Estimates, from a fitted model

# ML-estimated formation energy [eV/atom]; ML-estimated heat conductivity [W/m·K]; ML-estimated Debye temperature [kelvins]; ML-estimated volume per atom [Å³/atom]; ML-estimated Young's modulus [GPa]
Rb2MnI4 (rubidium manganese iodide), -1.3, 0.70, 108, 44.5, 14
As3O7, -1.4, 10.9, 482, 12.12, 140
Cd2CuRu2O10, -1.0, 2.94, 298, 13.61, 67
Cl4Pd, -0.41, 3.26, 166, 24.2, 21
Nb-Al compound NbAl2, -0.40, 25.7, 526, 16.07, 230
Cu2MnP (copper manganese phosphide), -0.24, 13.3, 327, 12.94, 130
Na14Al5BCl6O13, -2.5, 2.19, 387, 16.46, 53
FeIr3, -0.07, 34.7, 372, 13.65, 430